Predictions of a model fitted to DFT for known or invented materials (not calculations).

With ML-HSE06 with spin–orbit coupling, we obtain for the ZnSe1−xTex (x = 0.6875)/AlAs1−xSbx (x = 0.6875) interface grown on Ge(001) (remark: this method failed a lab check) a ΔE_v (first layer relative to the second layer) of -0.46 eV.
Calculations on a (210) slab of DyRhPdAg intermetallic (space group F-43m) with ML-r2SCAN meta-GGA yield an electron work function of 3.77 eV.
Calculations on Cu3Au(111) on a Ga2O3(010) (β-gallia structure) substrate with ML-r2SCAN+rVV10 with HSE06 band edges yield an n-SBH of 1.43 eV.
With ML-r2SCAN meta-GGA, we obtain for amorphous Si0.69Sc0.25Y0.06O1.684N0.107 (remark: a learned potential made the glass) an energy of formation per atom of -3.00 eV atom⁻¹.
With ML-r2SCAN meta-GGA, we obtain for a (110) slab of V5Al intermetallic (space group Cmmm) an electron work function of 4.13 eV.
Calculations on the strontium titanium iridium silicide SrTi2Ir4Si4 (space group I4/mmm) with ML-r2SCAN meta-GGA yield a formation enthalpy of -0.93 eV atom⁻¹.
Calculations on the AlxGa1−xAs (x = 0.0625)/GaAs interface grown on GaP(001) with ML-HSE06 with spin–orbit coupling (remark: this method failed a lab check) yield a ΔE_v (first layer relative to the second layer) of -0.04 eV.
With ML-r2SCAN meta-GGA, we obtain for Sr2MgIrO6 (space group P21/c) (at 300 K) a lattice thermal conductivity κ_pure of isotopically pure material of 3.3 W m⁻¹ K⁻¹.
Calculations on PbSn(BO3)2 (space group R-3) with ML-r2SCAN meta-GGA yield a K_0 of 125 GPa.
With ML-r2SCAN with HSE06 band edges, we obtain for a scandium substitutional on silicon in Ba2Si3O8 (space group P2_1) (in the growth that favours it most) (remark: further charges may be stable) a formation energy with the Fermi level at midgap of 1.40 eV.
With ML-HSE06 hybrid DFT, we obtain for Zr2P4O11F6 (space group P2_1/m) a predicted bandgap of 6.35 eV.
With ML-HSE06 hybrid DFT, we obtain for amorphous Si5B16Se28S51 (remark: a learned potential made the glass) a predicted E_gap (excl. tail states) of 2.78 eV.
With ML-r2SCAN+rVV10, we obtain for the strontium magnesium selenide SrMg2Se3 (space group Immm) a m_e* of 0.39 m₀.
With ML-r2SCAN+U, we obtain for CuMnAsO4 (space group Cmcm) a m_e* of 0.39 m₀.
With ML-HSE06 hybrid DFT, we obtain for the lanthanum iron titanium oxide La3Fe5TiO14 (space group P321) an electronic contribution to the dielectric constant of 4.71.
With ML-r2SCAN meta-GGA, we obtain for Hf3Fe4Zn (space group R-3m) a formation enthalpy of -0.04 eV atom⁻¹.